Estimates from a network trained on simulations for materials that may not exist

ML-r2SCAN meta-GGA gives Zn8IrTe2 [C2/m] an optical dielectric constant (real part, 633 nm) of 5.9.
ML-r2SCAN meta-GGA gives Li16HfMg3Sc20 [P4/mmm] a localized surface plasmon resonance quality factor −ε1/ε2 at 633 nm of 0.55.
ML-r2SCAN+rVV10 predicts that La3CuYTe7 [P6_3] has a F_vib including zero-point energy at 100 K of 9.6 meV/atom.
ML-r2SCAN meta-GGA predicts that double perovskite Sr2EuSbO6 has an A^U of 0.146.
ML-r2SCAN meta-GGA gives Mg7Ti4 [P-6m2] an average interband dielectric loss factor ε″ over the 800–2500 nm band of 63.6.
ML-r2SCAN+rVV10 predicts that Pd(001) on B-ended HfB2(0001) (aluminium diboride structure) has an interfacial spacing d of 1.83 Å.
ML-r2SCAN meta-GGA gives CsTi3O(AsO4)(As2O7)2 [Cm] a maximum longitudinal piezoelectric modulus e of 0.39 C m⁻².
ML-r2SCAN meta-GGA gives SrLa7Sn8Pd42Rh6 [P4/mmm] a speed of sound (transverse waves) of 2.13 km/s.
ML-r2SCAN shifted to the HSE06 gap+SOC predicts that PbMnBr4 [C2/m] has an ideal solar conversion efficiency of a 0.5 micron thick PV cell without phonon-assisted absorption of 1.6 %.
ML-r2SCAN+rVV10 gives Ca2YS3 [C2/m] an interband contribution to ε2 at 1.25 eV of 0.72.
ML-r2SCAN+U gives BVO4 [C2/m] (temperature: 300 K) a lattice thermal diffusivity of 4.6 mm²/s.
ML-r2SCAN meta-GGA predicts that La2Si2O7 [P-1] (temperature: 300 K) has a phonon frequency below which 50% of the heat is carried of 51.0 cm-1.
ML-r2SCAN meta-GGA gives ZrMg4Au5 [P4/mmm] an ε″(633 nm) of 15.5.
ML-r2SCAN+U gives CuLa4O7 [Cmcm] a predicted minimum vertical gap between the valence and conduction bands of 1.89 eV.
ML-r2SCAN+rVV10 gives Ba2SSe [Pmn2_1] a single-crystal elastic constant C12 of 25 GPa.
ML-r2SCAN meta-GGA predicts that F3Mn2RuSi3 [Amm2] (remark: probably metallic, and in good metals electrons carry most of the heat) has an amorphous limit of the lattice thermal conductivity of 1.10 W/mK.
ML-r2SCAN meta-GGA gives Pd2PoTe [P-6m2] a Poisson's ratio (μ) of 0.392.
ML-r2SCAN meta-GGA predicts that Ba2PdPt3As4 [P-4m2] has a figure of merit ρ0λ of 17.0 ×10⁻¹⁶ Ω m².
ML-r2SCAN+rVV10 gives Zr2BiSb2 [P4/mbm] a F_vib including zero-point energy at 600 K of -203 meV/atom.
ML-r2SCAN meta-GGA gives SrZnSbF [P4/nmm] (temperature: 300 K) a κ_lat of 2.56 W/mK.
ML-r2SCAN meta-GGA predicts that Li3FeCo3SbTe4 [P222_1] has a V/N of 19.8 Å^3/atom.
ML-r2SCAN+rVV10 predicts that Ga2S3 [R3m] has a predicted minimum vertical gap between the valence and conduction bands of 1.58 eV.
ML-r2SCAN meta-GGA predicts that Hf2RuNi9 [P4/mmm] has a longitudinal elastic wave velocity (vl) of 5.46 km/s.
ML-r2SCAN+rVV10 gives CsTlCo2Cl8 [P-1] an E(next same-spin CB) − E(lowest CB) of 0.03 eV.